Estimates, from a fitted model

For each compound: ML-estimated shear modulus [GPa]; ML-estimated formation enthalpy [eV/atom]; ML-estimated room-temperature thermal conductivity [W/(m K)]; ML-estimated θ_D [kelvins]
Si0.24Ge0.56Co6.32W0.88 = 90 -0.08 12 418
Zr7Zn6Si2C2 = 80 -0.70 11 409
Zn2SiNa2O5 = 34 -2.3 3.3 434
Y2SrDy2O7 = 73 -3.8 1.8 442
P63/mmc IrSe = 50 -0.14 19 229
Ti3Si0.25Ge0.75C2 = 130 -0.9 34 730
P63/mmc Ti6FeSiC4 = 130 -0.9 9 706
I-42m AgCu2SbSe4 = 18 -0.20 1.2 208
CrNi = 110 0.02 49 523
TaSbCr2O8 = 110 -2.4 6.5 571
Sm4AgNi = 17 -0.24 2.1 172
Re0.8Y0.2 = 76 -0.10 15 257
R-3 Ni2IrO4 = 59 -1.1 6.4 386
Sr2MoSn2O8 = 54 -2.4 2.0 408
Fm-3m Mg1.67Cd0.33Si0.49Ge0.5Bi0.01 = 44 -0.26 2.7 431
LaAl2Ge = 45 -0.61 18 380